MoB(001) [I41/amd]/SnF3(100) [Fm-3m]
functional: ML-r2SCAN+rVV10
remark: this method failed a lab check
ideal work of separation: 0.68 J/m²

Pm-3m Ca3BiN(110) on P63/mmc LiNbO2(0001)
functional: ML-r2SCAN+rVV10
remark: this method failed a lab check
ideal work of separation: 1.61 J/m²

PtFe3Cr2Sc2 (I4/mmm, tetragonal)
functional: ML-r2SCAN
bulk modulus K: 111 GPa

Na2Si7Ge3B6C8 (P-3m1), Na vacancy
functional: ML-r2SCAN with HSE06 band edges
remark: further charges may be stable
(+/0) charge transition level above the VBM: 0.01 eV